compound & space group & theory & mh [m_0] \\
\hline
KTl2RuBr6 & P-1 & ML-r²SCAN+U+rVV10 & 4.9 \\